{"formula": "Pd(111) bonded to zinc blende-type BP(110)", "xc": "ML-r2SCAN+rVV10 with HSE06 band edges", "electron barrier [eV]": 1.44}